At the ML-r2SCAN+rVV10 with HSE06 band edges level, P-site C (CP) in P₈Sr₅ [C2/m] (remark: further charges may be stable) shows a donor ionization energy (+/0) of 1.45 eV.
According to ML-r2SCAN+rVV10, BaGa₂Ru [P2₁/m] has a negative of the ratio of the real to the imaginary part of the permittivity at 633 nm of 0.14.
At the ML-r2SCAN+rVV10 and r2SCAN level, CdMgTe₂ [Cm] shows a largest effective e31 of a substrate-clamped film of 0.138 C/m².
According to ML-r2SCAN, CoSi₃Sr₂ [P4₃32] has a C_abs/V of a small sphere in water (400–700 nm) of 16.3 μm²/μm³.